Properties predicted by machine learning (not first-principles results).

With ML-DFT-r2SCAN, we obtain for the monoclinic PaNa$_{5}$O$_{5}$ (20-1) surface (No. 12) an ionization potential (IP) of 3.67 eV.

With ML-DFT-r2SCAN, we obtain for the monoclinic AlSrNaF$_{6}$ (010) surface (No. 15) an ionization potential (IP) of 8.36 eV.

Calculations on the monoclinic Bi$_{11}$SbF$_{36}$ (11-1) surface (No. 5) with ML-DFT-r2SCAN yield an ionization potential (IP) of 7.75 eV.

Calculations on the tetragonal GeTc$_{2}$O$_{6}$ (110) surface (No. 136) with ML-DFT-r2SCAN yield an ionization potential (IP) of 6.26 eV.

Calculations on the rhombohedral CoMg$_{24}$N$_{15}$ (40-41) surface (No. 148) with ML-DFT-r2SCAN yield an ionization potential (IP) of 3.05 eV.

With ML-DFT-r2SCAN, we obtain for the monoclinic yttrium diselenide (201) surface (No. 12) an ionization potential (IP) of 5.63 eV.

Calculations on a (023)-oriented surface of johachidolite (AlCaB$_{3}$O$_{7}$) with ML-DFT-r2SCAN yield an ionization potential (IP) of 6.77 eV.

With ML-DFT-r2SCAN, we obtain for the cubic SnCs$_{2}$H$_{6}$ (211) surface (No. 225) an ionization potential (IP) of 4.49 eV.

With ML-DFT-r2SCAN, we obtain for the rhombohedral IrCaF$_{6}$ (01-12) surface (No. 148) an ionization potential (IP) of 6.96 eV.

Calculations on the monoclinic strontium carbonate (100) surface (No. 11) with ML-r2SCAN+rVV10 yield an ionization potential (IP) of 5.98 eV.

Calculations on the orthorhombic HfGeS$_{3}$ (001) surface (No. 62) with ML-DFT-r2SCAN yield an ionization potential (IP) of 5.84 eV.

Calculations on the tetragonal thallium monosulfide (110) surface (No. 140) with ML-r2SCAN+rVV10 yield an ionization potential (IP) of 4.66 eV.